# Properties predicted by machine learning for materials that may not exist (not simulated directly)

Calculations on a film of Y2O3 on Si with ML-r²SCAN with hybrid band edges (remark: a learned potential made the glass; this method failed a lab check) yield a conduction-edge offset (insulator relative to the semiconductor) of 1.57 eV.

Calculations on neutral v_Y in PbYMn2S5 in No. 129 (Y-rich) with ML-r²SCAN+U yield a formation energy E_f of 7.42 eV.

With ML-HSE06 with spin–orbit coupling, we obtain for the GaAsSb (Sb fraction 0.5)/GaAsSb (Sb fraction 0.3125) heterojunction on GaAs(001) (remark: this method failed a lab check) a VBO (first layer − the second layer) of 0.16 eV.

With ML-HSE06 with spin–orbit coupling, we obtain for In0.375Ga0.625As0.3125Sb0.6875/ZnTe on In0.25Al0.75As(001) (remark: this method failed a lab check) a VBO (first layer − the second layer) of 0.68 eV.

With an ML model of a dielectric-dependent hybrid with spin–orbit coupling, we obtain for the SrSn0.5Ti0.5O3/KNbO3 heterojunction on SrTiO3(001) (remark: this method failed a lab check) a CBO (second layer − the first layer) of -2.10 eV.

Calculations on K2PdF6 in No. 5 with ML-r2SCAN yield a static k value of 5.38.

Calculations on TiGeRuO6 in No. 7 with ML-r²SCAN, with HSE06's ε∞ yield a static k value of 31.7.

Calculations on CaScC2 in No. 12 with ML-r²SCAN+rVV10 yield a formation enthalpy of -0.32 eV/atom.